Ti3Pd2Mg3 (Immm, #71)
functional: ML-DFT (r2SCAN)
elastic constant (C33): 128 GPa

SrAcFeMoO6 (P2_1/c, #14)
functional: ML-r2SCAN+U and HSE06
elastic constant (C33): 274 GPa

Ni6SiBi2 (P-62m, #189)
functional: ML-DFT (r2SCAN)
elastic constant (C33): 171 GPa

Y11BeAl3C9 (Pca2_1, #29)
functional: ML-DFT (r2SCAN)
elastic constant (C33): 196 GPa